Rough figures, taken from calculations and perturbed at random

## diamond cubic Si, Au_Si-Na_i pair
approximate HSE06 results
energy of the 0/-1 transition above the valence band top: 0.73 eV

## zinc-blende GaAs, B on Ga's site next to Si on As's site
approximate HSE06 results
remark: B_Ga–Si_As(-1) can rearrange into a lower defect
binding energy (positive if they attract) (B_Ga(0) + Si_As(-1) → B_Ga–Si_As(-1)): 0.29 eV

## monoclinic HfO2, fluorine atom occupying an oxygen site beside calcium in place of one hafnium atom
approximate HSE06 results
remark: at or just beyond a band edge in HSE06
energy of the -1/-2 transition above the valence band top: 5.9 eV

## rhombohedral perovskite LaAlO3, Si occupying one Al site and Mg occupying one Al site side by side
approximate HSE06 results
complex binding energy for total charge +2: 0.27 eV

## α-Al2O3, 1NN complex of the Si_Al substitutional defect with substitutional Ga on the Al site
approximate HSE06 results
binding energy (positive if they attract) (Fermi level at the valence band's top): -0.19 eV

## InGaZnO4 (P2/m), Au interstitial, q = +1, ordered crystalline
approximate r2SCAN results
remark: r2SCAN's barrier changed by +0.31 eV from the smaller supercell to the larger, so it may not be converged in the cell's size
activation energy for migration (along [0 1 0]): 0.91 eV

## Ga2O3 (C2/m), Cu migration by the interstitial mechanism, β-phase, charge +2, unpaired electrons: 1
approximate HSE06 results
hopping barrier for long-range diffusion (along [0 1 0]): 0.14 eV

## BN (F-43m), C on B's site next to C on N's site
approximate HSE06 results
binding energy (positive if they attract) (C_B(+1) + C_N(0) → C_B–C_N(+1)): 1.04 eV

## 4H-SiC (P63mc), As_Si-F_C complex
approximate HSE06 results
remark: at or just beyond a band edge in HSE06
transition level above valence band (0/-1): 3.58 eV

## rutile SnO2 (P42/mnm), substitutional In on the Sn site and Nb occupying one Sn site side by side
approximate HSE06 results
fixed-charge binding energy (q = 0): 0.63 eV

## orthorhombic Si2N2O, V_O-V_Si complex
approximate HSE06 results
remark: v_O–v_Si(-3) may not be converged
transition level above valence band (-2/-3): 4.47 eV

## cubic Sc2O3, zirconium substituting for scandium next to a vacant oxygen site
approximate HSE06 results
charge transition level (+2/+1) below the conduction band minimum: 1.27 eV

## wurtzite GaN, complex of the Ga monovacancy and the Al_Ga substitutional defect at nearest-neighbour separation
approximate HSE06 results
binding energy (positive if they attract) (Al_Ga(0) + v_Ga(-1) → Al_Ga–v_Ga(-1)): -0.15 eV

## Hf0.5Zr0.5O2 in hafnia's polar orthorhombic form, with Hf and Zr in alternate (001) planes, Ti_Hf substitutional defect with Sc occupying one Hf site as its nearest neighbour
approximate HSE06 results
remark: the host may rearrange around Sc_Hf–Ti_Hf(+1); the host may rearrange around Sc_Hf–Ti_Hf(+2)
transition level below conduction band (+2/+1): 5.14 eV

## w-AlN, nearest-neighbour pair of C substituting for N and the N monovacancy
approximate HSE06 results
CBM-referenced depth of ε(+2/+1): 4.21 eV

## hexagonal La2O3, N_O-Sr_La pair
approximate HSE06 results
remark: the host may rearrange around N_O–Sr_La(+2); the host may rearrange around N_O(+3); N_O(+3) may not be converged
binding energy (attraction positive) for N_O(+3) + Sr_La(-1) → N_O–Sr_La(+2): 0.56 eV

## diamond (C), Be_C-V_C pair
approximate HSE06 results
binding energy (positive if they attract) (Be_C(0) + v_C(0) → Be_C–v_C(0)): 5.1 eV

## hafnon, HfSiO4, F on O's site next to La on Hf's site
approximate HSE06 results
remark: the host may rearrange around F_O–La_Hf(-2); the host may rearrange around F_O(-1)
binding energy (positive if they attract) (F_O(-1) + La_Hf(-1) → F_O–La_Hf(-2)): -0.12 eV

## zinc-blende CdTe, Ga-on-Cd substitution and Ag occupying one Cd site on neighbouring sites
approximate HSE06 results
binding energy, neutral complex from neutral partners: 1.73 eV

## alpha-quartz SiO2, Al_Si-Hf_Si complex
approximate HSE06 results
complex binding energy, Al_Si(-1) + Hf_Si(0) → Al_Si–Hf_Si(-1): 0.2 eV

## β-Si3N4, P on Si's site next to Si on N's site
approximate HSE06 results
remark: P_Si–Si_N(+2) can rearrange into a lower defect; the host may rearrange around P_Si–Si_N(+2); P_Si–Si_N can rearrange into a lower defect
complex binding energy for total charge +2: 0.3 eV

## cubic Y2O3 (Ia-3), Ca substituting for Y
approximate HSE06 results
0/-1 charge-state transition energy above the VBM: 0.7 eV

## germanium, P substituting for Ge paired with a Ge vacancy
approximate HSE06 results
binding energy when E_F lies at the conduction band's bottom: 1.43 eV

## In2O3 (Ia-3), Mg_i with charge +2, bixbyite
approximate r2SCAN results
kinetic barrier to long-range diffusion (in all three dimensions): 1.36 eV

## zinc-blende GaP (F-43m), S replacing a P atom paired with Te on the P site
approximate HSE06 results
remark: the host may rearrange around S_P–Te_P(0)
neutral binding energy: 0.8 eV

## monoclinic ZrO2, Ca_Zr substitution next to titanium on the zirconium site
approximate HSE06 results
remark: the host may rearrange around Ca_Zr–Ti_Zr(+1); a lower state of Ca_Zr–Ti_Zr(+1) may be missing; the host may rearrange around Ca_Zr–Ti_Zr(0)
ε(+1/0) − E_V: 0.76 eV